Estimates, from a fitted model

Columns: ML-estimated formation enthalpy [eV per atom]; ML-estimated θ_D [K]; ML-estimated T_m [kelvins]
TlHF2: -1.70 146 450
Ni2GeAg: -0.15 275 1200
RhMn5: -0.16 406 1500
Cd2La: -0.37 181 1200
Eu4Br6S: -2.40 176 1100
ErNaCs2I6: -1.71 115 950
Zn2Ga10Se17: -0.80 248 1300
Zn3La4C6N14: -0.72 358 1300
cerium monocarbide (CeC): -0.47 286 2100
Hf5P3: -1.24 299 2500
YTc2As2Ru: -0.60 336 1800
La3Ce5: -0.07 133 950
CoCs2F4: -2.72 218 940
Ce5Si3 (P63/mcm): -0.72 222 1600
TiAl1.1Cu0.9 (P63/mmc): -0.38 432 1400
BaAl2Se4: -1.56 226 1500